# Machine-learning estimates for materials that may not exist

formula	space group	functional	remark	result
monoclinic UZrS4 (10-1)	C2/m, #12	ML-RPBE	-	E_surf 0.15 J/m^2
monoclinic Ba4MgZnH12O12	P21, #4	ML-DFT (r2SCAN)	-	effective mass of electrons 0.48 mₑ
Ga0.5625In0.4375P/Al0.75In0.25As heterostructure grown on In0.375Ga0.625As(110)	-	ML-HSE06 + SOC	this method failed a lab check	ΔEc (second layer relative to the first layer) 0.47 eV
triclinic RbTlRh2F8	P-1, #2	ML-DFT (r2SCAN)	-	effective hole mass 6.4 mₑ